Estimated by a model fitted to DFT

| Crystal | Theory | Work of separation [J/m²] |
|---|---|---|
| cubic Mo3Ge(100)/cubic TiIr3(100) interface | estimated r²SCAN+rVV10 | 4.7 |
| fcc Au(100)/tetragonal FePt(100) interface | estimated r²SCAN+rVV10 | 3.52 |